Values estimated by a neural network (not first-principles results).

ML-r2SCAN+rVV10 with HSE06 band edges run on hexagonal vanadium phosphide (10-10) contact to tetragonal bismuth oxyselenide (101) (remark: this method failed a lab check) finished: hole Schottky barrier = 0.9 eV
ML-r2SCAN+rVV10 run on dipotassium monosulfide (K2S) [#62], T/K = 300 finished: κ_L,c = 0.9 W/m-K
ML-r2SCAN+rVV10 run on B9 Be1 Br5 Cs1 H5 [#129] finished: hole effective mass along the c axis = 3 m0
ML-r2SCAN meta-GGA run on Ga1 Mo1 O6 Ta1 [#148] finished: predicted lowest direct bandgap including spin-orbit interaction = 0.8 eV
ML-r2SCAN meta-GGA run on Mo1 O6 Pt1 Zn1 [#102] finished: theoretical density = 7.7 g/cm3
ML-r2SCAN meta-GGA run on Y2PtAuIn4 [Amm2] finished: single-crystal elastic constant C44 = 38 GPa
ML-r2SCAN meta-GGA run on C2 Pt1 Ta3 [#194] finished: single-crystal elastic constant C11 = 442 GPa
ML-r2SCAN meta-GGA run on NiIr3Si2 [P-4m2] finished: resistivity × MFP, worst axis = 9 ×10⁻¹⁶ Ω m²
ML-DFT (PBEsol) run on Hf3Mg3Sn16Rh7 [Fm-3m] finished: N(E_F) = 0.41 per eV per atom
ML-r2SCAN+rVV10 run on Ba8 Ir3 Rh1 [#166] finished: single-crystal elastic constant C11 = 39 GPa
ML-r2SCAN+rVV10 with HSE06 band edges run on La1 Te3 Y1 [#63], F atom occupying a Te lattice site (remark: further charges may be stable) finished: charge-state transition level (0/1+) under the CBM = 0.0 eV
ML-r2SCAN with spin–orbit coupling run on Y3O3S [R-3] finished: spin-orbit-induced spin splitting in the valence band = 0.0 meV
ML-r2SCAN meta-GGA run on YMg6ScTi6Pd2 [C2/m] finished: root-mean-square Fermi velocity = 2.0 ×10⁵ m/s
ML-r2SCAN+rVV10 run on wurtzite-structured aluminum nitride (11−20)–sodium(110) interface finished: interfacial separation = 2.3 Å
ML-r2SCAN+rVV10 shifted to the HSE06 gap run on ordered Na2.5Li0.5P [#194] finished: refractive index in the long-wavelength limit = 2.5
ML-r2SCAN meta-GGA run on Pt1 Ti5 Y6 [#71] finished: formation energy with SOC = -0.1 eV/atom
ML-r2SCAN shifted to the HSE06 gap with spin–orbit coupling run on ordered LiIn0.5Ga0.5Te2 [#82] finished: refractive index n_c at 589 nm = 2.9
ML-r2SCAN meta-GGA run on CaAu2Al2Ti5N10 [P3m1] finished: volume per atom = 11 A^3/atom
ML-r2SCAN+rVV10 run on Mg4 Se6 Sn1 [#9] finished: CB1–CB2 separation = 0.6 eV
ML-r2SCAN+rVV10 run on EuNiAs2 [Cmcm] finished: spin-orbit-corrected cohesive energy E_coh = 4.2 eV/atom
ML-r2SCAN meta-GGA run on ScNiB4 [Pmmm] finished: N(E_F) = 0.32 per eV per atom
ML-r2SCAN meta-GGA run on Bi4 Ir1 Mn1 [#18] finished: theoretical density = 12 g/cm3
ML-r2SCAN meta-GGA run on Ta2AlC [R3m] finished: optical dielectric constant (imaginary part, 633 nm) = 16
ML-r2SCAN shifted to the HSE06 gap run on Nd2Ti2O5Se2 [I4/mmm] finished: refractive index n_c at 589 nm = 2.8